Estimated by a model fitted to DFT

With estimated HSE06, we obtain for the In-on-Hf substitution adjacent to a single Be interstitial in monoclinic HfO2 (space group P21/c) a binding energy (positive if they attract) (Fermi level at the host's own trapped hole's level) of 0.13 eV.